{"compound": "HfIrPt6", "space_group": "P4/mmm", "method": "ML-r²SCAN", "ε′(633 nm)": -1}
{"compound": "LaZrPt2", "space_group": "Cmcm, No. 63", "method": "ML-r²SCAN", "ε′(633 nm)": 0}
{"compound": "YAgSn3", "space_group": "I-4m2, No. 119", "method": "ML-r²SCAN", "ε′(633 nm)": -8}
{"compound": "Mg9Mn4In8Pt27", "space_group": "C2, No. 5", "method": "ML-r²SCAN", "ε′(633 nm)": -6}
{"compound": "Pd5Al2In", "space_group": "I4/mmm, No. 139", "method": "ML-r²SCAN", "ε′(633 nm)": -7}
{"compound": "MgSi2Ge", "space_group": "P63/mmc, No. 194", "method": "ML-r²SCAN", "ε′(633 nm)": 19}
{"compound": "BaRuZn3", "space_group": "Pm-3m, No. 221", "method": "ML-r²SCAN", "ε′(633 nm)": 4}
{"compound": "LiFe4Ta5", "space_group": "P4/mmm, No. 123", "method": "ML-r²SCAN", "ε′(633 nm)": 2}
{"compound": "PdCuAl3", "space_group": "R-3m, No. 166", "method": "ML-r²SCAN", "ε′(633 nm)": 3}
{"compound": "Ca2Sc4Te3Pt3", "space_group": "Fmmm, No. 69", "method": "ML-r²SCAN", "ε′(633 nm)": 6}
{"compound": "NaLa2Y", "space_group": "R-3m, No. 166", "method": "ML-r²SCAN", "ε′(633 nm)": -11}
{"compound": "Ca3RhIn3Si2", "space_group": "P-62m, No. 189", "method": "ML-r²SCAN", "ε′(633 nm)": 3}
{"compound": "Ir6Ga5Al", "space_group": "Immm, No. 71", "method": "ML-r²SCAN", "ε′(633 nm)": 2}
{"compound": "MgRh3O4", "space_group": "Pm-3n, No. 223", "method": "ML-r²SCAN", "ε′(633 nm)": 0}
{"compound": "TiVWPd", "space_group": "F-43m, No. 216", "method": "ML-r²SCAN", "ε′(633 nm)": -1}
{"compound": "Ca2Pt4Os3Al", "space_group": "P-4m2, No. 115", "method": "ML-r²SCAN", "ε′(633 nm)": -2}